Machine-learning estimates, not calculations

crystal  space group  system  functional  remark  result
InGaZnO4  P2/m  O on In's site next to Sn on In's site, an ordered alloy  ML-HSE06  shallow levels aren't counted  distance of the +2/+1 level below the conduction band 1.34 eV
zinc-blende GaAs  -  Si on As's site next to Ta on Ga's site  surrogate HSE06  shallow levels aren't counted  +1/0 thermodynamic level below the CBM 0.35 eV
monoclinic HfO2  -  I on the O site paired with a H_i interstitial  ML-HSE06  shallow levels aren't counted  charge transition level (+8/+6) below the conduction band minimum 5.56 eV
alpha-quartz SiO2  P3221  single Be atom replacing Si in the first coordination shell of Zn on the Si sublattice  ML-HSE06  shallow levels aren't counted  CBM-referenced depth of ε(+1/0) 7.33 eV
theta-Al2O3  C2/m  nearest-neighbour pair of B at a site normally held by Al and H at an interstitial site  estimated HSE06  shallow levels aren't counted  +1/-1 thermodynamic level below the CBM 2.08 eV
α-GaN  -  Sn on Ga's site next to interstitial N  estimated HSE06  shallow levels aren't counted  transition level below conduction band (+1/0) 1.41 eV
monoclinic Ga2O3  -  H at an interstitial site as a nearest neighbour of a single C interstitial  ML-predicted HSE06  shallow levels aren't counted  transition level below conduction band (+3/+2) 2.14 eV